Output of a DFT surrogate for known or invented materials (not first-principles results).

Q: What does ML-r2SCAN+rVV10 give for a Va_N^0 center in C8H6AgN3 in P21/c, no. 14 (N-rich)?
A: The formation energy is 1.8 eV.